At the ML-r²SCAN level, SnSb$_{3}$PbAu$_{3}$F$_{10}$ [Amm2] shows a valence-band hole effective mass of 0.7 m0.

At the ML-HSE06 + spin-orbit coupling level, Al0.25Ga0.75As0.75Sb0.25/InP on InP(001) (remark: this method failed a lab check) shows an E$_{v}$(Al$_{0.25}$Ga$_{0.75}$As$_{0.75}$Sb$_{0.25}$) - E$_{v}$(InP) of 0.6 eV.

At the ML-r²SCAN level, In$_{3}$CoTi$_{4}$ [P4/mmm] shows a formation enthalpy of -0.2 eV atom⁻¹.

At the ML-r²SCAN level, a dilute Fe impurity in indium [I4/mmm] shows an impurity solution energy relative to its pure element of 1.4 eV.

According to ML-r2SCAN with HSE06 band edges, AlGaN$_{2}$(10$\bar{1}$0) covered by Sc$_{5}$Sn$_{3}$ (remark: this method failed a lab check) has an n-type barrier height of 1.6 eV.

According to ML-r²SCAN, Pd$_{2}$LaAsP [P4/nmm] has an incompressibility of 123 GPa.

According to ML-r²SCAN, RbTlSbF5 [Cmcm] (remark: without LO-TO splitting) has a highest phonon wavenumber at q = 0 (without LO–TO splitting) of 522 cm^-1.

At the ML model of a dielectric-dependent hybrid + spin-orbit coupling level, the Ba$_{0.5}$Sr$_{0.5}$HfO$_{3}$–KTaO$_{3}$ heterointerface, strained to Ba$_{0.5}$Pb$_{0.5}$TiO$_{3}$ (001) (remark: this method failed a lab check) shows an E$_{c}$(KTaO$_{3}$) - E$_{c}$(Ba$_{0.5}$Sr$_{0.5}$HfO$_{3}$) of -2.0 eV.